Predictions of a model fitted to DFT for real and hypothetical materials.

formula & space group & case & theory & remark & result \\
\hline
MgZrS3 & Pnma & - & ML-DFT-r2SCAN & - & longitudinal wave velocity 5.65 km/s \\
intermetallic Au$_{3}$ZnFe & No. 63 & - & ML-DFT-r2SCAN & - & reflectance at 633 nm 68.1 % \\
CaCo4Si5O15 & P-1 & (100) surface, from the bulk band edges & ML-r2SCAN+U & - & CBM depth below vacuum 2.77 eV \\
Hg$_{2}$CdO$_{2}$(SO$_{4}$) & No. 2 & - & ML-r2SCAN + spin-orbit coupling & - & valence-band spin splitting 0.00 meV \\
intermetallic Y$_{5}$MgIn$_{3}$ & No. 193 & - & ML-DFT-r2SCAN & - & resistivity × MFP along the best axis 25.3 ×10⁻¹⁶ Ω m² \\
CsLaS$_{3}$O$_{8}$ & No. 138 & - & ML-r2SCAN + spin-orbit coupling & - & VB spin-splitting coefficient α 0.0000 eV Å \\
AgMg(110)/C(001) (diamond structure) & - & - & ML-r2SCAN+rVV10 & this method failed a lab check & work of adhesion (lesser of the work of separation and twice the metal surface energy) 2.22 J m-2 \\
Fe3NiPt2 & P4/mmm & - & ML-DFT-r2SCAN & - & Fermi-level spin polarization magnitude 56.3 % \\
potassium scandium arsenide KSc$_{2}$As$_{2}$ & No. 139 & - & ML-DFT-r2SCAN & - & ZPVE 29.1 meV atom⁻¹ \\
Sr2Mg6Mn7TiO24 & P1 & - & ML-r2SCAN+U shifted to the HSE06 gap & - & ideal solar cell efficiency for a 0.5 μm thick absorber with direct absorption only 3.8 % \\
BaSrAg2P2 & P-3m1 & - & ML-r2SCAN+rVV10 & - & ZPVE 25.6 meV atom⁻¹ \\
intermetallic LaMgIn$_{6}$ & No. 157 & - & ML-DFT-r2SCAN & - & reflectance at 550 nm 75.8 % \\
intermetallic CaIrZn$_{3}$ & No. 63 & - & ML-DFT-r2SCAN & - & interband contribution to ε$_{2}$ at 0.5 eV 73 \\
Ba2Mg14VIn6Co2O28 & R-3 & - & ML-r2SCAN+U & - & highest phonon frequency ω$_{max}$ 679 cm⁻¹ \\
Ra$_{2}$MgTeO$_{6}$ & No. 225 & - & ML-DFT-r2SCAN & - & ΔE$_{f}$ with SOC -2.40 eV/atom \\
LiTlTa2O8 & C2/m & - & ML-DFT-r2SCAN & - & ρ$_{calc}$ 7.75 g/cm³ \\